# Surrogate-model predictions for materials that may not exist

Sn4Cu3FeZr2 [P3] was studied in ML-r²SCAN, where its Fermi-surface rms average of vF equals 3.0 ×10⁵ m/s.

Within ML-r²SCAN, V6FeAs6Pd21Au4 [Aea2] is found to have an interband part of Im ε(ω) at a photon energy of 2 eV of 23.